## Si-Ti-O-N glass (cation ratio Si:Ti = 83:17, N/(N+O) = 0.14)
an ML model of a learned potential results
density: 2.5 g/cm³

## BrLa6N3O6 (Cmcm), neutral missing lanthanum atom, La-rich
ML-r²SCAN results
formation enthalpy: 7.7 eV

## Cu3Sn (221) (Pm-3m)
ML-r²SCAN+rVV10 results
surface energy per unit area: 1.3 J/m²

## Pm-3m SrZrO3(100) on Pnnm FeSe2(010)
ML-r²SCAN+rVV10 with HSE06 band edges results
Ev(film) - Ev(substrate): -1.0 eV

## Ba5BiO2Sb (100) (P4/mmm), from the bulk band edges
ML-HSE results
IP: 2.1 eV

## In4LaSr (F-43m)
ML-r²SCAN results
resistivity ρ at 300 K: 45 uOhm cm

## Si-Y-Na-O-N glass (cation ratio Si:Y:Na = 82:14:4, N/(N+O) = 0.43)
ML-r²SCAN with HSE06's shift results
remark: a learned potential made the glass; this method failed a lab check
estimated Tauc optical gap: 4.9 eV

## SnInMgOx glass (Sn:In:Mg = 59:34:7)
ML-r²SCAN+rVV10 results
remark: a learned potential made the glass
density: 6.5 g/cm³